At the ML-HSE06 hybrid DFT level, strontium on the scandium site in O12 Sc2 Se4 Sr1 in P-1, #2 (remark: further charges may be stable) shows a trap level Et − Ev (+/0) of 0.49 eV.
According to ML-HSE06 hybrid DFT, a substitutional aluminum impurity at the zinc site in Cd1 S4 Zn3 in P-43m, #215 (remark: further charges may be stable) has a trap level Et − Ev (+/0) of 2.91 eV.
According to ML-DD-RSH-CAM, interstitial H in SrMoO4 in I41/a (remark: further charges may be stable) has a trap level Et − Ev (+/0) of 4.80 eV.
According to ML-HSE06 hybrid DFT, Cl on S's site in Na2S in Fm-3m (remark: further charges may be stable) has a trap level Et − Ev (+/0) of 3.44 eV.